Surrogate-model predictions

## 4H-SiC (space group P63mc), P on C's site next to a vacancy of C
surrogate HSE06 results
remark: shallow levels aren't counted
charge-state transition level (0/+) referenced to the VBM: 2.06 eV

## monoclinic hafnium oxide (space group P2<sub>1</sub>/c), titanium dopant on a hafnium site complexed with a boron dopant on a hafnium site
ML-HSE06 results
complex binding energy (E<sub>F</sub> at the CBM, positive = bound): -0.5 eV